Within ML-r2SCAN + SOC, Dy2O2S [Fmm2] (remark: 4f levels left out) is found to have an electronic band gap at the r2SCAN+SOC level of 3.45 eV. InLi$_{2}$O$_{4}$Tl [I$\bar{4}$, no. 82] was studied in ML-r2SCAN + SOC, where its electronic band gap at the r2SCAN+SOC level equals 1.43 eV. CaLaS$_{4}$Tl [P2$_{1}$, no. 4] was studied in ML-r2SCAN + SOC, where its electronic band gap at the r2SCAN+SOC level equals 1.30 eV. Within ML-r2SCAN + SOC, GaS$_{6}$Sm$_{3}$ [Pnnm, no. 58] (remark: 4f levels left out) is found to have an electronic band gap at the r2SCAN+SOC level of 1.18 eV. Ba$_{8}$Hf$_{3}$Se$_{16}$Zr [R$\bar{3}$m, no. 166] was studied in ML-r2SCAN + SOC, where its electronic band gap at the r2SCAN+SOC level equals 1.10 eV. La$_{6}$MnPd$_{3}$Se$_{11}$Zn [Cc, no. 9] was studied in ML-r2SCAN + SOC, where its electronic band gap at the r2SCAN+SOC level equals 1.01 eV. Within ML-r2SCAN + SOC, NaS$_{3}$Sb [C2/m, no. 12] is found to have an electronic band gap at the r2SCAN+SOC level of 1.35 eV. Within ML-r2SCAN + SOC, GeBi$_{4}$H$_{14}$C$_{6}$O$_{3}$ [P$\bar{1}$, no. 2] is found to have an electronic band gap at the r2SCAN+SOC level of 2.25 eV. Within ML-r2SCAN + SOC, B$_{16}$H$_{12}$N$_{2}$S [P$\bar{1}$, no. 2] is found to have an electronic band gap at the r2SCAN+SOC level of 3.36 eV. Cd$_{2}$Ga$_{3}$Hf$_{3}$Pb$_{2}$S$_{16}$Tl$_{3}$ [P2$_{1}$/m, no. 11] was studied in ML-r2SCAN + SOC, where its electronic band gap at the r2SCAN+SOC level equals 1.70 eV. F$_{7}$FrY$_{2}$ [Cmmm, no. 65] was studied in ML-r2SCAN + SOC, where its electronic band gap at the r2SCAN+SOC level equals 7.21 eV. BaSe$_{2}$Zn [Im$\bar{3}$m, no. 229] was studied in ML-r2SCAN + SOC, where its electronic band gap at the r2SCAN+SOC level equals 1.15 eV.